# Learned estimates of DFT results for possibly hypothetical materials (not simulated directly)

ML-DFT (r2SCAN) predicts that ZrO2 with a crystalline YZrN2 metal gate (remark: a learned potential made the glass) has a work of separation with slabs frozen at the interface geometry of 2.6 J/m². ML-r2SCAN+rVV10 with HSE06 band edges gives Ibam SiSe2(010) on top of Pnma Ca2SiO4(101) a barrier height for holes going from SiSe2 to Ca2SiO4 of -0.6 eV. ML-DFT (r2SCAN) predicts that amorphous As68Al29La3 oxynitride with 36% N (remark: a learned potential made the glass) has a predicted Eg including tail states of 2.6 eV. ML-r2SCAN+rVV10 predicts that SnGeSeTe in Pmc21 has an isotropic average of the lattice thermal conductivity tensor at 300 K without isotopic disorder (phonon Boltzmann equation, r2SCAN meta-GGA) of 1.6 W m⁻¹ K⁻¹. ML-r2SCAN+rVV10 gives monoclinic I8 Rb2 Sr3 in C2/m a hole effective mass mh* of 6 m₀. ML-hybrid DFT (HSE06) predicts that Sn on Ga's site in ZnGaON in Pca21 (remark: further charges may be stable) has a trap level Et − Ev (0/1+) of 2.7 eV. ML-r2SCAN with HSE06's shift gives amorphous Si81Zr11Ge8 oxide (remark: a learned potential made the glass; this method failed a lab check) a predicted Tauc-plot optical bandgap of 6.2 eV. ML-DFT (r2SCAN) predicts that S and Rh on each other's sites in Rh2S3 in Pbcn (charge: 0) has a close anti-site pair energy of 5.0 eV. ML-r2SCAN with HSE06 band edges predicts that tellurium on the phosphorus site (Te_{P}) in rhombohedral Ga4 P4 Te1 Zn1 in R3m (remark: further charges may be stable) has a trap level Et − Ev (0/1+) of 1.6 eV. ML-r2SCAN with HSE06 band edges predicts that substitutional tin on the antimony site (Sn_{Sb}) in orthorhombic Cu1 Ni1 S3 Sb1 in P212121 (remark: further charges may be stable) has a trap level Et − Ev (1−/0) of 0.2 eV. ML-DFT (r2SCAN) predicts that the monoclinic Co1 Ge2 Mg2 (11-1) surface in C2/m has a γ_surf of 0.9 J/m². ML-r2SCAN+rVV10 gives ML PtS2/NbC(100) an unrelaxed interfacial cleavage energy of 1.1 J/m².